Rough figures, taken from calculations and perturbed at random

Calculations on Mg substituting for Sc (MgSc) in cubic Sc2O3 (Ia-3) with approximate HSE06 hybrid DFT (remark: the host may rearrange around Mg_Sc(+1)) yield a (+/0) level relative to the valence band maximum of 0.33 eV. With approximate r2SCAN meta-GGA, we obtain for diffusion of the As_Si-Va_Si complex in 4H-SiC (P6_3mc) (q=-2, unpaired electrons: 1) a (0 0 1) in-plane migration barrier of 3.46 eV. Calculations on He migration by the interstitial mechanism in Co (P63/mmc) (hcp) with approximate r2SCAN meta-GGA yield a migration barrier in all three dimensions of 0.1 eV. Calculations on the vacancy (VSi) in Si-I with approximate HSE06 hybrid DFT (remark: the host may rearrange around v_Si(-2)) yield a (-/2-) level relative to the valence band maximum of 0.99 eV. With approximate HSE06 hybrid DFT, we obtain for the Hf–O complex (Hf_Al–O_i) in sapphire (Al2O3) (remark: the host may rearrange around Hf_Al–O_i(-2); the host may rearrange around Hf_Al–O_i(-3); at or just beyond a band edge in HSE06) a (2-/3-) level relative to the valence band maximum of 7.9 eV. Calculations on the As–H complex (As_Si–H_i) in zinc blende SiGe (long-range-ordered alloy) with approximate HSE06 hybrid DFT (remark: As_Si–H_i can rearrange into a lower defect) yield an association energy (> 0 is attractive) for As_Si⁺ + H_i⁺ -> (As_Si–H_i)²⁺ of -0.51 eV. With approximate HSE06 hybrid DFT, we obtain for the Mg–S complex (MgC–SC) in cubic diamond (C) an association energy (> 0 is attractive) for Mg_C⁻ + S_C⁺ -> (Mg_C–S_C)⁰ of 5.81 eV. Calculations on the As–As complex (AsGe–AsGe) in rutile GeO2 (P4_2/mnm) with approximate HSE06 hybrid DFT yield an association energy (> 0 is attractive) for Fermi level at the conduction band minimum of 0.42 eV. With approximate r2SCAN meta-GGA, we obtain for F migration by the interstitial mechanism in Y2O3 (Ia-3) (bixbyite, charge -1) a migration barrier in all three dimensions of 1.84 eV. With approximate HSE06 hybrid DFT, we obtain for F on O's site next to P on Si's site in alpha-quartz SiO2 (P3221) a (0/2-) level relative to the valence band maximum of 7.41 eV. With approximate HSE06 hybrid DFT, we obtain for the Mg–Ta complex (MgZr–TaZr) in monoclinic ZrO2 (P2_1/c) (remark: the host may rearrange around Mg_Zr–Ta_Zr(+2); the host may rearrange around Mg_Zr–Ta_Zr(+1)) a (2+/+) level's depth below the conduction band minimum of 4.47 eV. With approximate r2SCAN meta-GGA, we obtain for Ti hopping between interstitial positions in zinc blende ZnTe (F-43m) (q=+2, unpaired electrons: 2) a migration barrier in all three dimensions of 1.29 eV. With approximate HSE06 hybrid DFT, we obtain for the B–Si complex (BGa–SiGa) in zinc blende GaAs an association energy (> 0 is attractive) for Fermi level in the middle of the gap of -0.19 eV. Calculations on the Hf–vacancy complex (HfGa–VGa) in monoclinic Ga2O3 with approximate HSE06 hybrid DFT (remark: the host may rearrange around Hf_Ga–v_Ga(+1); Hf_Ga–v_Ga can rearrange into a lower defect; v_Ga can rearrange into a lower defect) yield an association energy (> 0 is attractive) for Hf_Ga⁺ + Va_Ga⁰ -> (Hf_Ga–Va_Ga)⁺ of 0.15 eV. With approximate HSE06 hybrid DFT, we obtain for the Li–vacancy complex (LiBe–VO) in wurtzite BeO (remark: some electrons of Li_Be–v_O(-4) may be the host's own; Li_Be–v_O(-4) has rearranged away from the named sites; Li_Be–v_O(-4) may not be converged; v_O(-3) has rearranged away from the named sites) an association energy (> 0 is attractive) for Li_Be⁻ + Va_O³⁻ -> (Li_Be–Va_O)⁴⁻ of -1.32 eV. Calculations on the Hf–vacancy complex (HfLa–VO) in hexagonal La2O3 (P-3m1) with approximate HSE06 hybrid DFT yield an association energy (> 0 is attractive) for Fermi level at the conduction band minimum of 0.66 eV.